Estimated by a model fitted to DFT

* Cu₂SnTe₃(010) deposited on Ti(0001): surrogate r2SCAN+rVV10 ideal work of separation 2.35 J m⁻²
* Al(111) deposited on YPt₃(100): surrogate r2SCAN+rVV10 ideal work of separation 4.49 J m⁻²
* ScAl₃(100) deposited on Ti(10-10): surrogate r2SCAN+rVV10 ideal work of separation 3.76 J m⁻²
* I4/mcm RbN3(100) on P63mc MgTe(10-10): surrogate r2SCAN+rVV10 ideal work of separation 0.45 J m⁻²